Surrogate-model predictions

ML-r²SCAN predicts that Ag3Au3Ge4Si6P12 (space group R3m) has a hole mass of 0.42 m_e.
ML-r²SCAN gives Cd2ScPaO6 (space group R3, No. 146) a hole mass of 2.51 m_e.
ML-r²SCAN predicts that HgAg2PdF6 (space group C2/m, No. 12) has a hole mass of 3.8 m_e.
ML-r²SCAN+rVV10 predicts that RbGe2Cl5 (space group I4/mcm, No. 140) has a hole mass of 3.6 m_e.
ML-r²SCAN gives NaMgAlF6 (space group Pnma, No. 62) a hole mass of 16.5 m_e.
ML-r²SCAN+rVV10 predicts that Ge10H16As4Se3 (space group P2_1, No. 4) has a hole mass of 1.72 m_e.
ML-r²SCAN+rVV10 gives BaLaAuTe3 (space group Cmcm, No. 63) a hole mass of 0.52 m_e.
ML-r²SCAN+rVV10 predicts that Sr2Mg2O2TeS (space group P3m1, No. 156) has a hole mass of 0.76 m_e.
ML-r²SCAN+rVV10 predicts that Sr2AlS4 (space group P-1, No. 2) has a hole mass of 2.08 m_e.
ML-r²SCAN predicts that K4Ge9 (space group P21/m) has a hole mass of 0.97 m_e.
ML-r²SCAN+rVV10 predicts that CeGdH2I4 (space group P-6m2, No. 187) has a hole mass of 14.8 m_e.
ML-r²SCAN+rVV10 gives TlCaBrCl2 (space group Cmcm, No. 63) a hole mass of 1.83 m_e.